Predictions of a model fitted to DFT for real and hypothetical materials (not first-principles results)

Calculations on monolayer α-In₂Se₃ (octahedral indium down)/nickel ditelluride with ML-r2SCAN+rVV10 yield an unrelaxed work of separation W_sep of 0.32 J/m2.

With ML-r2SCAN+rVV10, we obtain for monolayer InSe on Td-MoTe2 an unrelaxed work of separation W_sep of 0.23 J/m2.

Calculations on monolayer MoSe2 on V(110) with ML-r2SCAN+rVV10 yield an unrelaxed work of separation W_sep of 1.80 J/m2.

Calculations on monolayer germanium monosulfide/niobium diselenide with ML-r2SCAN+rVV10 yield an unrelaxed work of separation W_sep of 0.34 J/m2.

Calculations on monolayer PdS2 on Mo(100) with ML-r2SCAN+rVV10 yield an unrelaxed work of separation W_sep of 5.85 J/m2.

With ML-r2SCAN+rVV10, we obtain for monolayer MoSSe (S side down)/tin(100) an unrelaxed work of separation W_sep of 0.44 J/m2.

Calculations on monolayer platinum ditelluride/palladium(111) with ML-r2SCAN+rVV10 yield an unrelaxed work of separation W_sep of 1.93 J/m2.

Calculations on monolayer zirconium disulfide/iridium ditelluride with ML-r2SCAN+rVV10 yield an unrelaxed work of separation W_sep of 0.28 J/m2.

Calculations on monolayer PdSe2 on WSi2(110) with ML-r2SCAN+rVV10 yield an unrelaxed work of separation W_sep of 2.38 J/m2.

Calculations on monolayer SnSe on Ta(111) with ML-r2SCAN+rVV10 yield an unrelaxed work of separation W_sep of 4.92 J/m2.

Calculations on monolayer h-BN/vanadium diselenide with ML-r2SCAN+rVV10 yield an unrelaxed work of separation W_sep of 0.28 J/m2.

Calculations on monolayer platinum ditelluride/nickel(100) with ML-r2SCAN+rVV10 yield an unrelaxed work of separation W_sep of 1.89 J/m2.

Calculations on monolayer tin disulfide/aluminum(110) with ML-r2SCAN+rVV10 yield an unrelaxed work of separation W_sep of 7.56 J/m2.

Calculations on monolayer tin monosulfide/tungsten(111) with ML-r2SCAN+rVV10 yield an unrelaxed work of separation W_sep of 4.13 J/m2.

Calculations on monolayer MoSSe (S side down)/rhodium(110) with ML-r2SCAN+rVV10 yield an unrelaxed work of separation W_sep of 1.83 J/m2.

With ML-r2SCAN+rVV10, we obtain for monolayer GeSe on Ni(100) an unrelaxed work of separation W_sep of 3.47 J/m2.